Learned estimates of DFT results for materials that may not exist (not calculations).

Formula; Functional; Remark; Work of separation [J m-2]
bilayer TaTe2Cl2; ML-r²SCAN+rVV10; this method failed a lab check; 0.25